Values estimated by a neural network for possibly hypothetical materials

ML-r2SCAN gives non-crystalline Si-B-Co (18 at.% B and 4 at.% Co, balance Si) (remark: a learned potential made the glass) a gravimetric density of 3.95 g/cm^3. ML-r2SCAN gives the (010) surface of LiSmO2 [Pna21] (remark: 4f levels left out) a VBM depth below vacuum of 4.70 eV. ML-r2SCAN+rVV10 predicts that the (11-20) ordered Cd<sub>0.5</sub>Zn<sub>0.5</sub>S surface [P3m1, no. 156] has an E<sub>surf</sub> of 0.52 J/m2. ML-r2SCAN predicts that amorphous Al67Se33 oxynitride with 30% N (remark: a learned potential made the glass) has a predicted electronic band gap taking tail states into account of 2.67 eV. ML-r2SCAN+rVV10 predicts that C<sub>22</sub>H<sub>24</sub>N<sub>2</sub>O<sub>8</sub> [P-1, no. 2] has a conduction-band effective mass of 6.2 m₀. ML-r2SCAN gives Ca5AsSb3 [P63/mcm] a room-temperature resistivity of 104 uOhm cm. an ML model of a dielectric-dependent hybrid + spin-orbit coupling predicts that the BaSn<sub>0.5</sub>Ge<sub>0.5</sub>O<sub>3</sub>–YLuO<sub>3</sub> heterointerface, coherently strained to (001)-oriented KTaO<sub>3</sub> (remark: this method failed a lab check) has a barrier height for holes going from the first layer to the second layer of -0.67 eV. ML-r2SCAN+rVV10, quasi-harmonic to first order predicts that BaBe3Cu8Bi8 [I4/mmm] has a r²SCAN orientation-averaged coefficient of linear thermal expansion at 300 K of 17.5 ppm/°C.